Estimates, from a fitted model

Columns: ML-estimated lattice thermal conductivity [W m⁻¹ K⁻¹]; ML-estimated θ_D [K]
As1 Cu1 V1 | 3.42, 330
Ag1 Ge2 Y1 | 2.57, 310
Fe1 La1 P2 | 5.8, 370
Dy2 Er1 | 3.63, 180
AlCuBr3.2O0.8 | 1.32, 160
Er1 Si2 | 3.30, 330
Bi2 Yb1 Zn2 | 2.15, 160
As1 Fe2 Ta1 | 5.8, 340
I-42d Cu0.26Ag0.74GaTe2 | 1.70, 190
Li0.06Cs0.94BF4 | 0.93, 180
Ta0.17Nb0.68CoSb | 3.20, 350
Ta0.83V0.17C | 47.1, 610
Co1 Pt1 Sn1 | 2.75, 270
Ba0.6Zn0.4Ga2As2 | 1.79, 260
Fe3 Mo1 Pd4 Te6 | 1.90, 170
Ni3Ag4 | 4.51, 280
Al2 As4 Ca9 In2 Sb6 | 1.12, 250
Ge2 Sb2 Tl5 | 0.66, 120
Ni1 Yb2 | 2.73, 160
Au0.04Cu0.96CdInSe3 | 1.89, 200
Na6BeSb2S9 | 0.84, 250
Ca7In4AgP9 | 1.84, 320
Ag1 Au1 Sb3 | 0.87, 170
VSiMo | 16.6, 550